Estimated by a model fitted to DFT

crystal  symmetry  system  method  result
3C-SiC  -  pair made of Te incorporated on the Si sublattice and Ge incorporated on the Si sublattice  ML-predicted HSE  binding energy of the complex for (Ge_Si-Te_Si)^{••} from Ge_Si^{×} + Te_Si^{••} (energy cost of separating the pair) -0.08 eV
cubic BAs  F-43m  pair made of Fe incorporated on the B sublattice and Be incorporated on the B sublattice  surrogate HSE  binding energy of the complex for neutral pair from neutral constituents (energy cost of separating the pair) 1.88 eV
bixbyite In2O3  Ia-3  pair made of C at an interstitial site and Zr incorporated on the In sublattice  ML-predicted HSE  binding energy of the complex for EF = Ev + Eg/2 (energy cost of separating the pair) -1.38 eV
HfSiO4  I41/amd  Cd on Si's site next to In on Si's site  estimated HSE  binding energy of the complex for (Cd_Si-In_Si)′′ from Cd_Si′ + In_Si′ (energy cost of separating the pair) -0.19 eV